Estimated by a model fitted to DFT

ZnTe [F-43m], S_Te with a neighbouring V_Te with charge 0, zinc-blende by ML-predicted r2SCAN => energy barrier for diffusion (excluding formation) 2 eV
SiC, P on interstitial sites [+5], 4H by ML-predicted r2SCAN => migration barrier 2.62 eV
monoclinic ZrO2, Nb_Zr substitutional defect next to a single K interstitial by ML-estimated HSE06 => equilibrium binding energy at the conduction band's bottom 0.31 eV
diamond cubic Si [Fd-3m], single Na interstitial with Pd at a site normally held by Si as its nearest neighbour by ML-estimated HSE06 => defect-pair binding energy for Pd_Si(0) + Na_i(+1) → Pd_Si–Na_i(+1) 0.24 eV